ML-r2SCAN with HSE06 band edges gives Ga vacancy in AgGaSe2 (Pmm2) (in the growth that favours it most) (remark: further charges may be stable) a formation energy with the Fermi level at midgap of 1.2 eV.
ML-r2SCAN+rVV10 gives Ni(001) on V-ended V3Si(001) (A15 structure) (remark: this method failed a lab check) a separation work of 4.9 J/m².
ML-r2SCAN+rVV10 predicts that the (10-13) surface of CuLu15Mg8P8 (P3m1) has a surface energy σ of 1.2 J/m².
ML-r2SCAN+rVV10 gives Cu(100)/MoS$_{2}$ monolayer an ideal work of separation (unrelaxed) of 1.1 J/m².
ML-r2SCAN with HSE06's shift gives amorphous Sc$_{0.51}$Hf$_{0.28}$Ba$_{0.21}$O$_{1.53}$ (remark: a learned potential made the glass; this method failed a lab check) a predicted E$_{g}$ (Tauc) of 5.4 eV.
ML-r²SCAN predicts that amorphous Si$_{0.56}$Al$_{0.27}$La$_{0.17}$O$_{1.78}$ (remark: a learned potential made the glass) has a predicted bandgap energy with band tails included of 4.3 eV.
ML-r2SCAN+rVV10 predicts that the ZrSeS bilayer (remark: this method failed a lab check) has a work of adhesion (W$_{ad}$) of 0.28 J/m².
ML-PBEsol + spin-orbit coupling gives cubic Sc$_{3}$CoNi$_{11}$C$_{3}$ (Pm$\bar{3}$m) an electrical resistivity at 300 K of 61 μΩ cm.
ML-r²SCAN predicts that an orthorhombic PdPtAgIn(112) slab (Pmmm) has a WF of 4.7 eV.
ML-r²SCAN predicts that the (10-14) surface of Ca3Ta4Rh8 (R-3m) has a WF of 3.4 eV.
an ML model of the study of adsorption in HSE06+D4 (starting from r2SCAN's structures) gives a trigonal Ho$_{3}$Sb$_{2}$Se(10$\bar{1}$2) slab (P$\bar{3}$m1) a H adsorption energy (HSE06+D4) of 0.1 eV.
ML-r²SCAN gives Pb2MoO5 (C2/m) a static dielectric constant κ of 21.